Learned estimates of DFT results for real and hypothetical materials (not first-principles results):

ML-r2SCAN shifted to the HSE06 gap run on Ba2Nb6O15(TeO3)2 (space group C2/m) finished: birefringence at 589 nm = 0.092